Estimated by a model fitted to DFT

* 4H-SiC, Cl_C substitution paired with Ti at a Si site: estimated HSE06 binding energy of the neutral pair 1.44 eV